Task: estimate the ML-r2SCAN with HSE06's shift result for amorphous Sb35Te56Se9 (remark: a learned potential made the glass; this method failed a lab check).
Answer: predicted Tauc gap 0.68 eV